Surrogate-model predictions for possibly hypothetical materials.

[ML-PBEsol+SOC] LaPd [Cmcm]: electron-phonon resistivity at 300 K = 22 μΩ·cm
[ML-GGA-PBEsol] tetragonal BC2La2 [I4/mmm]: electron-phonon resistivity at 300 K = 33 μΩ·cm